# Output of a DFT surrogate for real and hypothetical materials (not simulated directly)

I41md NbAs(101) on R-3c Ti2O3(0001), fit 3
functional: ML-r2SCAN+rVV10
remark: this method failed a lab check
work of separation W_sep: 2.17 J/m^2